The (110) surface of MgGa2TeS6 [C2/c] was studied in ML-r²SCAN+rVV10, where its surface energy equals 0.42 J m-2.
Within ML-r2SCAN meta-GGA, W15MnB16(110) surface [C2] is found to have a surface energy of 2.74 J m-2.
tin ditelluride(100) surface [Pa-3] was studied in ML-r²SCAN+rVV10, where its surface energy equals 0.23 J m-2.
Within ML-r2SCAN meta-GGA, the (100) surface of CuCo2IrO6 [P21/c] is found to have a surface energy of 1.12 J m-2.